Machine-learning estimates, not calculations

When Ru(0001) on Ta-ended Ta2AlC(0001) (211 MAX structure) is calculated with ML-r2SCAN+rVV10 (remark: this method has passed no lab check, and failed one on pairs that react), the W_sep is 5.97 J/m². When F-43m InSb(110) on Pnma LaScO3(001) is calculated with ML-r2SCAN+rVV10, the W_sep is 0.78 J/m². When the HoRh (111) [Pm-3m]/MoTe2 (0001) [P63/mmc] interface is calculated with ML-r2SCAN+rVV10 (remark: this method failed a lab check: work of separation), the W_sep is 1.32 J/m². We ran ML-r2SCAN+rVV10 on the Li (110) [Im-3m]/DyH2 (110) [Fm-3m] interface and found that its W_sep is 1.07 J/m². We ran ML-r2SCAN+rVV10 on the Nb3Te (110) [Pm-3n]/ZnSe2 (110) [Pa-3] interface (remark: this method failed a lab check: work of separation) and found that its W_sep is 3.69 J/m². When the Hf2S (0001) [P63/mmc]/Ag2SeO4 (011) [Fddd] interface is calculated with ML-r2SCAN+rVV10 (remark: this method failed a lab check: work of separation), the W_sep is 5.78 J/m². When the SrSi6N8 (100) [Imm2]/Ca2Sn (100) [Pnma] interface is calculated with ML-r2SCAN+rVV10, the W_sep is 1.91 J/m². We ran ML-r2SCAN+rVV10 on the Sr2NBr (10-14) [R-3m]/PbCl2 (001) [Pnma] interface and found that its W_sep is 0.69 J/m². We ran ML-r2SCAN+rVV10 on Fm-3m InTe(111) on F-43m ZnS(100) (remark: this method failed a lab check: work of separation) and found that its W_sep is 0.66 J/m². When the VB2 (10-11) [P6/mmm]/ZnAl2Se4 (100) [I-4] interface is calculated with ML-r2SCAN+rVV10 (remark: this method failed a lab check: work of separation), the W_sep is 0.67 J/m². We ran ML-r2SCAN+rVV10 on the VP (10-10) [P63/mmc]/Th (111) [Fm-3m] interface and found that its W_sep is 2.77 J/m². When the MoO2 (001) [P42/mnm]/Co2Si (001) [Pnma] interface is calculated with ML-r2SCAN+rVV10, the W_sep is 2.4 J/m². When the HfTe3 (001) [P21/m]/AgIn5Se8 (001) [P-42m] interface is calculated with ML-r2SCAN+rVV10 (remark: this method failed a lab check: work of separation), the W_sep is 0.29 J/m². When P4/nmm AgLaOS(001) on P-4m2 Ga2AsP(100) [zincblende (110)] is calculated with ML-r2SCAN+rVV10, the W_sep is 1.03 J/m². We ran ML-r2SCAN+rVV10 on the PdTe2 (0001) [P-3m1]/NiAl (110) [Pm-3m] interface and found that its W_sep is 1.35 J/m². We ran ML-r2SCAN+rVV10 on Pm-3m MgAg(110) on C2/c SrAl4O7(001) (remark: this method failed a lab check: work of separation) and found that its W_sep is 1.41 J/m². When the Rh2P (100) [Fm-3m]/LaCuO3 (01-12) [R-3c] interface is calculated with ML-r2SCAN+rVV10, the W_sep is 3.95 J/m². We ran ML-r2SCAN+rVV10 on the B13C2 (0001) [R-3m]/Pt3Ge (101) [I4/mcm] interface and found that its W_sep is 4.12 J/m². When the Al (110) [Fm-3m]/CsH (100) [Fm-3m] interface is calculated with ML-r2SCAN+rVV10 (remark: this method failed a lab check: work of separation), the W_sep is 0.48 J/m². When the BaZnO2 (01-12) [P3121]/Ba2PbO4 (001) [I4/mmm] interface is calculated with ML-r2SCAN+rVV10, the W_sep is 1 J/m². We ran ML-r2SCAN+rVV10 on the Ti2O3 (0001) [R-3c]/TmTl (100) [Pm-3m] interface and found that its W_sep is 2.9 J/m². We ran ML-r2SCAN+rVV10 on CuZn (110) on top of rock salt-type VC (110) (remark: this method has passed no lab check, and failed one on pairs that react) and found that its W_sep is 3.38 J/m². We ran ML-r2SCAN+rVV10 on the Ta2GaC (0001) [P63/mmc]/Th2N2Te (103) [I4/mmm] interface (remark: this method failed a lab check: work of separation) and found that its W_sep is 2.35 J/m². When the TiO2 (100) [P42/mnm]/BaGeF6 (01-12) [R-3m] interface is calculated with ML-r2SCAN+rVV10, the W_sep is 0.61 J/m². We ran ML-r2SCAN+rVV10 on CuZn(110) on TiAl-ended Ti3AlN(111) (antiperovskite structure) (remark: this method has passed no lab check, and failed one on pairs that react) and found that its W_sep is 3.34 J/m². We ran ML-r2SCAN+rVV10 on Pnma Cs2S(101) on P4/mmm K2PtCl4(201) and found that its W_sep is 0.4 J/m². When the Mo3Ga (111) [Pm-3n]/InN (0001)B [P63mc] interface is calculated with ML-r2SCAN+rVV10 (remark: this method failed a lab check: work of separation), the W_sep is 4.24 J/m². When the TaC (100) [Fm-3m]/Cd (10-11) [P63/mmc] interface is calculated with ML-r2SCAN+rVV10, the W_sep is 1.2 J/m². We ran ML-r2SCAN+rVV10 on the ZrSi2 (010) [Cmcm]/LaCuO3 (01-12) [R-3c] interface and found that its W_sep is 5.95 J/m². When the CoSi2 (110) [Fm-3m]/Cu3Al (100) [Pmmn] interface is calculated with ML-r2SCAN+rVV10, the W_sep is 3.17 J/m². We ran ML-r2SCAN+rVV10 on P63/mmc Ti2AlC(0001) on Fm-3m Mg2Sn(111) (remark: this method failed a lab check: work of separation) and found that its W_sep is 2.21 J/m². We ran ML-r2SCAN+rVV10 on Fd-3m ZrW2(100) on P63/mmc PtSb(10-10) and found that its W_sep is 3.54 J/m².